Machine-learning estimates, not calculations

With ML-predicted HSE06, we obtain for the Sb-on-Si substitution next to a single Mn interstitial in silicon an energy gain upon Sb_Si(+1) + Mn_i(+1) → Sb_Si–Mn_i(+2) of -0.22 eV.
With estimated HSE06, we obtain for a vacancy of O next to interstitial Ni in monoclinic HfO2 a binding energy (positive if they attract) (v_O(-1) + Ni_i(0) → v_O–Ni_i(-1)) of 1.43 eV.